Machine-learning estimates, not calculations

[surrogate r2SCAN+rVV10] R-3m Pt3Te4(0001) on I4/mmm HfH2(101): work of separation (WoS) = 1.07 J/m^2
[surrogate r2SCAN+rVV10] Sc2C(0001)/ZrB2(0001) interface: work of separation (WoS) = 6.62 J/m^2
[surrogate r2SCAN+rVV10] P4/mmm TiAl(001) on Fm-3m CaF2(110) (remark: this method failed a lab check: work of separation): work of separation (WoS) = 0.84 J/m^2
[surrogate r2SCAN+rVV10] CaHBr(001)/MgBr2(0001) interface: work of separation (WoS) = 0.17 J/m^2
[surrogate r2SCAN+rVV10] HfW2(111)/NbAu2(10-10) interface: work of separation (WoS) = 5.8 J/m^2
[surrogate r2SCAN+rVV10] Sc(0001)–TiSi(110) interface (remark: this method has passed no lab check, and failed one on pairs that react): interfacial cleavage energy = 2.91 J/m^2
[surrogate r2SCAN+rVV10] NbAs(101)/Pb(111) interface: work of separation (WoS) = 1.64 J/m^2
[surrogate r2SCAN+rVV10] Hf5Si3(10-11)/Be(0001) interface: work of separation (WoS) = 2.93 J/m^2
[surrogate r2SCAN+rVV10] Sr(001)–V2C(110) interface (remark: this method has passed no lab check, and failed one on pairs that react): interfacial cleavage energy = 2.01 J/m^2
[surrogate r2SCAN+rVV10] Mo3Si(111)/PdGe(011) interface: work of separation (WoS) = 3.58 J/m^2
[surrogate r2SCAN+rVV10] Ti2N(110)/Ni3Se2(10-11) interface: work of separation (WoS) = 3.63 J/m^2
[surrogate r2SCAN+rVV10] bcc W(111)/HfMo2(100) interface: work of separation (WoS) = 5.9 J/m^2
[surrogate r2SCAN+rVV10] Li2AgSb(110)/CaF2(110) interface: work of separation (WoS) = 0.93 J/m^2
[surrogate r2SCAN+rVV10] Pt2Ge3(001)/BaO2H2(001) interface (remark: this method failed a lab check: work of separation): work of separation (WoS) = 0.63 J/m^2
[surrogate r2SCAN+rVV10] TaNi2(001)/Cu2HgSiTe4(001) interface (remark: this method failed a lab check: work of separation): work of separation (WoS) = 1.79 J/m^2
[surrogate r2SCAN+rVV10] WTe2(001)/Ta2GaC(0001) interface: work of separation (WoS) = 1.66 J/m^2